Machine-learning estimates, not calculations

- alpha-alumina, Zr incorporated on the Al sublattice neighboring Li in an interstitial position (Zr<sub>Al</sub>–Li<sub>i</sub>): ML-HSE (remark: shallow levels aren't counted) (+1/0) defect level below the bottom of the conduction band 1.75 eV
- zinc-blende SiGe (F-43m), B on Si's site next to Nb on Ge's site, an ordered alloy: ML-HSE (remark: shallow levels aren't counted) (0/-1) defect level below the bottom of the conduction band 0.01 eV
- monoclinic hafnium oxide (P2<sub>1</sub>/c), O-site vacancy neighboring Mn in an interstitial position (V<sub>O</sub>–Mn<sub>i</sub>): ML-predicted HSE (remark: shallow levels aren't counted) (0/-1) defect level below the bottom of the conduction band 1.06 eV
- gallium arsenide, Ge incorporated on the Ga sublattice neighboring Cu in an interstitial position (Ge<sub>Ga</sub>–Cu<sub>i</sub>): ML-estimated HSE (remark: shallow levels aren't counted) (+2/0) defect level below the bottom of the conduction band 0.41 eV
- low quartz (silica), P incorporated on the O sublattice neighboring Se incorporated on the O sublattice (PO–SeO): estimated HSE (remark: shallow levels aren't counted) (+3/+2) defect level below the bottom of the conduction band 7.13 eV
- β-silicon carbide, F incorporated on the Si sublattice neighboring a Si-site vacancy (FSi–VSi): ML-predicted HSE (remark: shallow levels aren't counted) (0/-1) defect level below the bottom of the conduction band 0.4 eV
- sinoite (disilicon dinitride oxide), As incorporated on the N sublattice neighboring La incorporated on the Si sublattice (AsN–LaSi): ML-HSE (remark: shallow levels aren't counted) (0/-1) defect level below the bottom of the conduction band 3.76 eV
- rutile tin dioxide, Be incorporated on the Sn sublattice neighboring Be incorporated on the Sn sublattice (BeSn–BeSn): surrogate HSE (remark: shallow levels aren't counted) (+1/0) defect level below the bottom of the conduction band 2.41 eV
- zinc oxide, Cu incorporated on the Zn sublattice neighboring Ga incorporated on the O sublattice (CuZn–GaO): surrogate HSE (remark: shallow levels aren't counted) (+3/+2) defect level below the bottom of the conduction band 1.7 eV
- fluorite calcium fluoride, Si incorporated on the Ca sublattice neighboring Zn incorporated on the Ca sublattice (SiCa–ZnCa): ML-estimated HSE (remark: shallow levels aren't counted) (+3/+2) defect level below the bottom of the conduction band 8.79 eV
- 2H-tungsten disulfide, Hf incorporated on the W sublattice neighboring Na in an interstitial position (Hf<sub>W</sub>–Na<sub>i</sub>): surrogate HSE (remark: shallow levels aren't counted) (0/-1) defect level below the bottom of the conduction band 1.36 eV
- monoclinic ZrO2 (P21/c), P on O's site next to Si on Zr's site: estimated HSE (remark: shallow levels aren't counted) (+7/+5) defect level below the bottom of the conduction band 3.98 eV
- ordered Hf<sub>0.5</sub>Zr<sub>0.5</sub>O<sub>2</sub> (Pc), Y incorporated on the Zr sublattice neighboring a Hf-site vacancy (YZr–VHf), ordered alloy: surrogate HSE (remark: shallow levels aren't counted) (+1/0) defect level below the bottom of the conduction band 4.87 eV
- beta-silicon nitride, Te incorporated on the N sublattice neighboring H in an interstitial position (Te<sub>N</sub>–H<sub>i</sub>): ML-estimated HSE (remark: shallow levels aren't counted) (+2/0) defect level below the bottom of the conduction band 3.37 eV
- molybdenite (molybdenum disulfide) (P6<sub>3</sub>/mmc), In incorporated on the Mo sublattice neighboring O incorporated on the S sublattice (InMo–OS): ML-predicted HSE (remark: shallow levels aren't counted) (-1/-2) defect level below the bottom of the conduction band 0.91 eV
- zircon-type hafnium silicate, Hf-on-Si antisite neighboring Zn incorporated on the Hf sublattice (HfSi–ZnHf): ML-HSE (remark: shallow levels aren't counted) (-1/-2) defect level below the bottom of the conduction band 5.73 eV